Estimated by a model fitted to DFT

estimated r²SCAN+rVV10 gives Pnma NiSi(111) on Im-3m Li(100) a work of separation of 2.42 J/m².

estimated r²SCAN+rVV10 predicts that rhombohedral trifluoride-structured AlF3(11−20) covered by Pt3Sn(111) (remark: this method failed a lab check: a work of adhesion's change between two substrates) has a work of separation of 0.33 J/m².